Q: What does ML-DFT-r2SCAN give for the YGa/diamond(111) interface?
A: The interfacial energy σ is 2.83 J m⁻².

Task: estimate the ML-DFT-r2SCAN result for the Rh3Se8/diamond(100) interface.
Answer: interfacial energy σ 4.37 J m⁻²

Q: What does ML-DFT-r2SCAN give for the Zr3Au/aluminum phosphide (001) interface?
A: The interfacial energy σ is -0.05 J m⁻².

Q: What does ML-DFT-r2SCAN give for BeCu on 3C-SiC(001)?
A: The interfacial energy σ is 1.95 J m⁻².

Q: What does ML-DFT-r2SCAN give for the Sc5Si3/Ga2AsSb(110) interface?
A: The interfacial energy σ is -0.23 J m⁻².

Task: estimate the ML-DFT-r2SCAN result for the TiCu2Al/aluminum antimonide (001) interface.
Answer: interfacial energy σ 1.06 J m⁻²

Task: estimate the ML-DFT-r2SCAN result for the YGa6/cadmium sulfide (0001) interface.
Answer: interfacial energy σ -0.69 J m⁻²

Task: estimate the ML-DFT-r2SCAN result for Ru2Si on AlAs(110).
Answer: interfacial energy σ 1.03 J m⁻²

Q: What does ML-DFT-r2SCAN give for the terbium/InAlP2(110) interface?
A: The interfacial energy σ is -3.06 J m⁻².

Q: What does ML-DFT-r2SCAN give for the ZrPd3/aluminum nitride (10-10) interface?
A: The interfacial energy σ is 2.09 J m⁻².

Q: What does ML-DFT-r2SCAN give for YB12 on c-BN(001)?
A: The interfacial energy σ is 2.67 J m⁻².

Q: What does ML-DFT-r2SCAN give for the titanium carbide/aluminum arsenide (110) interface?
A: The interfacial energy σ is 0.93 J m⁻².

Task: estimate the ML-DFT-r2SCAN result for the AuGa/silicon(111) interface.
Answer: interfacial energy σ 0.65 J m⁻²

Q: What does ML-DFT-r2SCAN give for the iridium monosilicide/germanium(110) interface?
A: The interfacial energy σ is 1.10 J m⁻².

Task: estimate the ML-DFT-r2SCAN result for the strontium monogermanide/InAlAs2(110) interface.
Answer: interfacial energy σ -0.28 J m⁻²

Q: What does ML-DFT-r2SCAN give for the yttrium monosulfide/gallium arsenide (100) interface?
A: The interfacial energy σ is 0.19 J m⁻².

Task: estimate the ML-DFT-r2SCAN result for RhTe on Ge(110).
Answer: interfacial energy σ 0.17 J m⁻²

Task: estimate the ML-DFT-r2SCAN result for the Pt2Ge/c-BN(001) interface.
Answer: interfacial energy σ 4.41 J m⁻²

Q: What does ML-DFT-r2SCAN give for the Sc3Si5/CdZnTe2(001) interface?
A: The interfacial energy σ is 0.16 J m⁻².

Task: estimate the ML-DFT-r2SCAN result for the Zr3In/Cd2SeTe(001) interface.
Answer: interfacial energy σ -0.41 J m⁻²

Q: What does ML-DFT-r2SCAN give for the Pt3Pb/α-Ga2O3(0001) interface?
A: The interfacial energy σ is 1.06 J m⁻².

Task: estimate the ML-DFT-r2SCAN result for the IrGe/AlGaAs2(110) interface.
Answer: interfacial energy σ 0.88 J m⁻²

Task: estimate the ML-DFT-r2SCAN result for the Ti2Ga/In2AsP(110) interface.
Answer: interfacial energy σ 0.11 J m⁻²

Q: What does ML-DFT-r2SCAN give for C49-TiSi2 on GaSb(110)?
A: The interfacial energy σ is 1.10 J m⁻².